Estimated by a model fitted to DFT

compound	symmetry	system	functional	remark	result
wurtzite gallium mononitride	P6$_3$mc, #186	complex of the chromium interstitial and scandium incorporated on the gallium sublattice (Cr$_\text{i}$–Sc$_\text{Ga}$)	estimated HSE06	shallow levels aren't counted	transition level below conduction band (+3/+2) 2.64 eV
wurtzite beryllium monoxide	P6$_3$mc, #186	iodine–vacancy pair moving on the oxygen sublattice, q=+1	ML-r2SCAN	-	migration barrier 5.34 eV
alpha-quartz germanium(IV) oxide	-	complex of the iron interstitial and the iron interstitial (Fe$_\text{i}$–Fe$_\text{i}$)	estimated HSE06	-	binding energy (positive if they attract) (between neutral defects) 0.44 eV
diamond cubic elemental silicon	-	complex of fluorine on a lattice site and carbon on a lattice site (F$_\text{Si}$–C$_\text{Si}$)	ML-HSE06	-	binding energy (positive if they attract) (between neutral defects) 1.2 eV
α-tin(II) oxide	P4/nmm, #129	complex of chlorine incorporated on the oxygen sublattice and chlorine incorporated on the oxygen sublattice (Cl$_\text{O}$–Cl$_\text{O}$)	ML-estimated HSE06	-	binding energy (positive if they attract) (Cl_O(+1) + Cl_O(+1) → Cl_O–Cl_O(+2)) -0.13 eV
rutile titanium(IV) oxide	P4$_2$/mnm, #136	complex of yttrium incorporated on the titanium sublattice and lanthanum incorporated on the titanium sublattice (Y$_\text{Ti}$–La$_\text{Ti}$)	estimated HSE06	-	binding energy (positive if they attract) (La_Ti(-1) + Y_Ti(-1) → La_Ti–Y_Ti(-2)) -0.11 eV
hafnon (hafnium(IV) silicate)	-	complex of silicon on the hafnium site and magnesium incorporated on the hafnium sublattice (Si$_\text{Hf}$–Mg$_\text{Hf}$)	ML-HSE06	shallow levels aren't counted	transition level above valence band (+2/+1) 0.31 eV
beta-trisilicon tetranitride	-	complex of the potassium interstitial and titanium incorporated on the silicon sublattice (K$_\text{i}$–Ti$_\text{Si}$)	ML-estimated HSE06	-	binding energy (positive if they attract) (Ti_Si(-1) + K_i(+1) → Ti_Si–K_i(0)) 1.01 eV